Surrogate-model predictions

[estimated HSE06] cubic diamond (C), scandium–silicon defect pair (Sc_C–Si_C): pair binding energy (Fermi level in the middle of the gap, positive = bound) = -1.48 eV
[ML-predicted HSE06] Si-I, tellurium–copper defect pair (Te_Si–Cuᵢ) (remark: shallow levels aren't counted): trap level Et − Ev (+/0) = 1.01 eV
[estimated HSE06] zinc-blende Si₀.₅Ge₀.₅, boron replacing silicon next to vanadium at an interstitial site, alloy with ordered site occupancy (remark: shallow levels aren't counted): trap level Et − Ev (+/0) = 0.63 eV
[ML-estimated HSE06] 4H-CSi [P6₃mc], magnesium–cobalt defect pair (Mg_Si–Coᵢ): pair binding energy ((Mg_Si-Coᵢ)• from Mg_Si× + Coᵢ•, positive = bound) = 1.81 eV
[surrogate HSE06] monoclinic HfO₂, indium–lanthanum defect pair (In_Hf–La_Hf): pair binding energy ((In_Hf-La_Hf)× from In_Hf× + La_Hf×, positive = bound) = 1.25 eV
[ML-predicted HSE06] In₂O₃ [Ia3̄], tungsten hopping between interstitial positions, bixbyite, q=+2: migration barrier = 1.92 eV
[ML-estimated HSE06] 2H-WSe2 [P63/mmc], P on Se's site next to interstitial Cu: pair binding energy ((P_Se-Cuᵢ)× from P_Se′ + Cuᵢ•, positive = bound) = 0.74 eV
[surrogate HSE06] w-AlN, sodium–zinc defect pair (Na_Al–Zn_Al) (remark: shallow levels aren't counted): acceptor ionization energy (0/−) = 1.03 eV